Surrogate-model predictions

Nb on Hf's site next to interstitial Fe in monoclinic HfO2 (space group P21/c) was studied in estimated HSE06, where its Eb for Nb_Hf^-1 + Fe_i^-1 ⇌ (Nb_Hf-Fe_i)^-2 (energy released on pairing) equals 0.3 eV.